Rough figures, taken from calculations and perturbed at random.

For a system consisting of Mg migration by the vacancy mechanism in W (Im-3m, bcc, on W's site, paired with a vacancy of W), the approximate r²SCAN E_a for diffusion is 4.81 eV.
Modelling a C–Si defect pair (C_Ga–Si_Ga) in GaN with approximate HSE, one finds that the complex binding energy (energy cost of separating the pair) for neutral pair from neutral constituents is about 1.14 eV.
We report the approximate HSE metastable (3-/4-) CTL above the VBM for N on O's site next to Ti on Hf's site in HfO2 (Pca21) as about 6.1 eV.
For an Al–H defect pair (Al_Hf–Hᵢ) in HfO₂ (Pca2₁, no. 29), the approximate HSE complex binding energy (energy cost of separating the pair) for (Al_Hf-Hᵢ)⁺ from Al_Hf⁰ + Hᵢ⁺ is 0.6 eV.
At the approximate dielectric-dependent hybrid with spin–orbit coupling level, the ΔE_c (second layer relative to the first layer) for AgTaO₃/BaₓCa₁₋ₓTiO₃ (x = 0.5) (substrate: Ba₀.₅Ca₀.₅TiO₃(001)) (remark: this method failed a lab check: barrier for electrons) is about -0.3 eV.
If you need the ΔE_v (film relative to the substrate) for tetragonal MnO₂(101)/rhombohedral MnTiO₃(0001), approximate r2SCAN+rVV10 with HSE06 band edges gives -0.6 eV.
Going by approximate HSE, the complex binding energy (energy cost of separating the pair) for (Al_Si-Fᵢ)⁰ from Al_Si⁻ + Fᵢ⁺ for an Al–F defect pair (Al_Si–Fᵢ) in 4H-SiC (P6₃mc, no. 186) should be 1.10 eV.
Property: migration barrier in all three dimensions; system: the Fe–vacancy pair moving on the Ga sublattice in GaAs (triply negative, unpaired electrons: 5); approximate r²SCAN value: 2.02 eV.
As for the In–vacancy pair moving on the Ti sublattice in C54 TiSi₂ (Fddd, no. 70), the 3D migration energy E_m (upper bound) with approximate r²SCAN comes out at about 3.94 eV.
Result for an Al–Sc defect pair (Al_Mg–Sc_Mg) in MgO, approximate HSE level, complex binding energy (energy cost of separating the pair) for (Al_Mg-Sc_Mg)²⁺ from Al_Mg⁺ + Sc_Mg⁺: about -0.60 eV.
Question: For Si hopping between interstitial positions in rutile GeO₂ (P4₂/mnm, no. 136, doubly positive) (remark: At the lowest form or the saddle a carrier is only weakly bound, and spreads over much of the supercell), what is the migration barrier along [0 0 1] in approximate HSE? Answer: 1.87 eV.
If you need the bulk-to-interface segregation energy ΔE_seg (In₀.₂₅Ga₀.₇₅N bulk reference) for boron sitting on gallium or indium sites where the In₀.₂₅Ga₀.₇₅N layer meets the underlying GaN(0001) (0.71×10¹⁴ atoms/cm²), approximate r²SCAN gives about 0.10 eV.
For the complex binding energy (energy cost of separating the pair) for (Hf_In-V_O)³⁺ from Hf_In⁺ + V_O²⁺ of a Hf–vacancy defect pair (Hf_In–V_O) in InGaZnO₄ (P2/m, no. 10, ordered alloy phase), approximate r²SCAN yields about -0.20 eV.
